Values estimated by a neural network for materials that may not exist (not calculations)

ML-r²SCAN+rVV10 run on SnSrOTe (space group Pnma), evaluated at temperature T = 300 K finished: isotopically pure lattice thermal conductivity = 1.34 W/(m K)
ML-r2SCAN run on ordered Sc0.6In0.4N (space group R3m), temperature: 300 finished: mean lattice thermal conductivity with one isotope of each element at 300 K by the Boltzmann equation in r2SCAN = 14.0 W/(m K)